Estimated by a model fitted to DFT

[ML-r2SCAN+rVV10] I4/mcm W5Si3(101) on Im-3m Nb(110): work of separation = 4.5 J/m²
[ML-r2SCAN+rVV10] Pm3̄m SrTl(100) on P2₁ HfZrO₄(001) [ferroelectric hafnia (100)] (remark: this method failed a lab check: work of separation): work of separation = 1.4 J/m²
[ML-r2SCAN+rVV10] Zn(0001)/KCl(001) (rock salt type) (remark: this method failed a lab check: a work of adhesion's change between two substrates): work of separation = 0.3 J/m²
[ML-r2SCAN+rVV10] P6₃/mcm Nb₅N₆(0001) on Pm3̄m TiRu(111): work of separation = 4 J/m²
[ML-r2SCAN+rVV10] K(110)/PbF₂(110) (fluorite type) (remark: this method failed a lab check: a work of adhesion's change between two substrates): work of separation = 0.5 J/m²
[ML-r2SCAN+rVV10] Cmcm NbB(010) on I4/mcm Ni₂B(101): work of separation = 5.3 J/m²
[ML-r2SCAN+rVV10] Pnma BaCO₃(001) on R3̄m NiCl₂(0001): work of separation = 0.3 J/m²
[ML-r2SCAN+rVV10] P6/mmm SrAg₅(112̄1) on F4̄3m BeSe(100) (remark: this method failed a lab check: work of separation): work of separation = 1.2 J/m²